Zn3MnS4 [I-42m] by ML-r2SCAN+rVV10 and r2SCAN → largest shear d 3.20 pC/N
CaCrAsF5 [P1] by ML-r2SCAN+U and HSE06 → largest shear d 27.9 pC/N
BaSrCaWO6 [F-43m] by ML-DFT-r2SCAN → largest shear d 14.5 pC/N
RbSr(CO3)F [P-62m] by ML-DFT-r2SCAN → largest shear d 2.05 pC/N
Au3InS6 [R3m] by ML-r2SCAN+rVV10 and r2SCAN → largest shear d 18.4 pC/N
GaAl4As5 [Imm2] by ML-r2SCAN+rVV10 and r2SCAN → largest shear d 1.25 pC/N
AgMn2GaSe4 [I-42m] by ML-DFT-r2SCAN → largest shear d 7.4 pC/N
CaZrGe2O7 [C2] by ML-DFT-r2SCAN → largest shear d 28.7 pC/N
Mg2HgTe3 [Imm2] by ML-r2SCAN+rVV10 and r2SCAN → largest shear d 7.6 pC/N
LiGeBO4 [I-4] by ML-DFT-r2SCAN → largest shear d 9.1 pC/N
lithium tellurite [Cc] by ML-DFT-r2SCAN → largest shear d 19.7 pC/N
CaZrGe3O9 [P-6c2] by ML-DFT-r2SCAN → largest shear d 1.35 pC/N